Estimates for ideal, clean interfaces

We ran ML-r²SCAN+rVV10 on a film of LiI(110) [Fm-3m] on MgTe2(110) [Pa-3] and found that its work of separation is 0.4 J/m². When P-3m1 Ho2O2Se(01-11) on R-3m GeSb2Te4(0001) is calculated with ML-r²SCAN+rVV10, the work of separation is 0.3 J/m².